Machine-learning estimates, not calculations

ML-estimated r2SCAN+rVV10 predicts that a ZnF2(100)/ZnSb2O6(100) junction has a work of separation W_sep of 2.2 J m⁻².